Formula  Symmetry  Theory  Result
triclinic Mg₇Mn₅Dy₅Ge₆O₃₂  P1̄  ML-r2SCAN+U  incompressibility 157 GPa
PbMoO4  C2/c  ML-r2SCAN  electron band mass 1.7 m0